Values estimated by a neural network for materials that may not exist.

Within ML-r2SCAN meta-GGA, Cs6AlW3Se6S7 (P21/m) is found to have a highest longitudinal phonon frequency at gamma of 482 cm-1.
Within ML-r2SCAN+rVV10, Ba2CaTe3 (P-3m1) is found to have a highest longitudinal phonon frequency at gamma of 195 cm-1.